crystal; theory; remark; energy of formation [eV per atom]
amorphous Y0.42Si0.4La0.18O1.279N0.281; ML-r²SCAN; a learned potential made the glass; -3.10
amorphous Sb58Ta33Al9 oxynitride with 31% N; ML-r²SCAN; a learned potential made the glass; -1.74